Estimates, from a fitted model

# ML-estimated band gap [eV]; ML-estimated highest Raman-active frequency [meV]
ZnSc2S3.7Se0.3, 2.02, 47
N0.97O0.03, 6.53, 310
monoclinic As2Se5 (space group P21/c), 1.85, 37
Ruddlesden–Popper Nd2Ti2S2O5, 1.93, 82
Y2.99Ba0.01GaO6, 5.52, 85
SmFeSe3O9, 2.62, 110
HoMn2O5, 1.42, 92
NdIn2AgSe3Br4, 2.32, 30